compound, functional, remark, electron Schottky barrier [eV]
single-layer HfSe₂/NiAl(110) interface, ML-r2SCAN+rVV10 with HSE06 band edges, this method failed a lab check, 0.24
single-layer PdSe₂/Os(101̄0) interface, ML-r2SCAN+rVV10 with HSE06 band edges, this method failed a lab check, 1.18
single-layer phosphorene/Co(0001) interface, ML-r2SCAN+rVV10 with HSE06 band edges, this method failed a lab check, 0.57
single-layer Sb₂Te₃/HfN(100) interface, ML-r2SCAN+rVV10 with HSE06 band edges, this method failed a lab check, -0.41